Surrogate-model predictions

Formula; Space group; Case; Theory; Result
silicon; -; I on Si's site next to In on Si's site; ML-predicted HSE06; energy gain upon I_Si(+1) + In_Si(-1) → I_Si–In_Si(0) 1.23 eV
polar orthorhombic HfO2; -; V_Hf-Ni_i pair; ML-predicted HSE06; energy gain upon v_Hf(-4) + Ni_i(+2) → v_Hf–Ni_i(-2) 3.92 eV
3C-SiC; -; P in place of one C atom next to interstitial H; ML-estimated HSE06; binding energy of the complex formed via P_C(+1) + H_i(+1) → P_C–H_i(+2) -0.39 eV
C; Fd-3m; B_C-In_C pair; ML-estimated HSE06; binding energy of the pair in charge state +1 3.11 eV
ZnTe; F-43m; C on Zn's site next to Y on Zn's site; ML-estimated HSE06; defect-pair binding energy for C_Zn(0) + Y_Zn(+1) → C_Zn–Y_Zn(+1) 0.56 eV
α-Al2O3; -; Ag_Al-Li_i pair; ML-predicted HSE06; energy lowering upon pairing, Ag_Al(-2) + Li_i(+1) → Ag_Al–Li_i(-1) 1.32 eV
zircon-type HfSiO4; -; Be substituting for Hf and a single Ta atom replacing Si on neighbouring sites; ML-predicted HSE06; binding energy with the Fermi level at mid-gap 1.55 eV
wurtzite GaN; -; one Ni atom in an interstitial position and a single W atom replacing Ga side by side; ML-predicted HSE06; binding energy (positive if they attract) (between neutral defects) 0.68 eV